formula & symmetry & functional & estimated least direct gap with spin-orbit coupling [eV] \\
\hline
Rb2KInSb2 & Ibam & ML-r²SCAN+rVV10 & 1.0 \\